Machine-learning estimates, not calculations

hexagonal Cd(0001) on top of triclinic Mg₂V₂O₇(001)
functional: estimated r2SCAN+rVV10
remark: this method failed a lab check: work of separation
work of separation W_sep: 0.5 J/m^2

Cmcm LaRh(001) on P42/mmc PtS(110)
functional: estimated r2SCAN+rVV10
remark: this method failed a lab check: work of separation
work of separation W_sep: 2.9 J/m^2

monoclinic V₂O₅(001) on top of α-ZnAl₂S₄(111)
functional: estimated r2SCAN+rVV10
work of separation W_sep: 0.9 J/m^2

hexagonal BaAgP(0001) on top of low-BaSi₂O₅(100)
functional: estimated r2SCAN+rVV10
work of separation W_sep: 1.3 J/m^2

interface between Fe(110) and anti-CdI2-type Nb₂C(0001)
functional: estimated r2SCAN+rVV10
remark: this method has passed no lab check, and failed one on pairs that react
work of separation W_sep: 5.1 J/m^2

cubic LaAlO₃(110) on top of pyrochlore-type La₂Zr₂O₇(110)
functional: estimated r2SCAN+rVV10
work of separation W_sep: 1.4 J/m^2

P63/mmc Ti(10-11) on P6/mmm ThIr5(0001)
functional: estimated r2SCAN+rVV10
work of separation W_sep: 6.8 J/m^2

cubic CoSi(100) on top of β-Ta₂N(0001)
functional: estimated r2SCAN+rVV10
work of separation W_sep: 4.9 J/m^2

hexagonal YCu₅(0001) on top of rhombohedral InF₃(011̄2)
functional: estimated r2SCAN+rVV10
remark: this method failed a lab check: work of separation
work of separation W_sep: 1.9 J/m^2

chalcopyrite CuInTe₂(110) on top of orthorhombic YF₃(010)
functional: estimated r2SCAN+rVV10
work of separation W_sep: 0.3 J/m^2

interface between La(111) and Si-terminated X1 oxyorthosilicate-type La₂SiO₅(010)
functional: estimated r2SCAN+rVV10
remark: this method failed a lab check: a work of adhesion's change between two substrates
work of separation W_sep: 1.1 J/m^2

interface between Mg(0001) and Ta-terminated TaN(101̄2) (tungsten carbide type)
functional: estimated r2SCAN+rVV10
remark: this method has passed no lab check, and failed one on pairs that react
work of separation W_sep: 2.4 J/m^2

trigonal SrMg₂Bi₂(0001) on top of rhombohedral Y₆WO₁₂(101̄1)
functional: estimated r2SCAN+rVV10
work of separation W_sep: 1.6 J/m^2

orthorhombic Bi₂TeO₆(110) on top of trigonal Mg₄Ta₂O₉(0001)
functional: estimated r2SCAN+rVV10
work of separation W_sep: 1.6 J/m^2

I4/mmm TiAl3(101) on P212121 BaGeO3(001)
functional: estimated r2SCAN+rVV10
remark: this method failed a lab check: work of separation
work of separation W_sep: 1.4 J/m^2

orthorhombic Ag₃Sn(100) on top of cubic CaF₂(110)
functional: estimated r2SCAN+rVV10
remark: this method failed a lab check: work of separation
work of separation W_sep: 0.5 J/m^2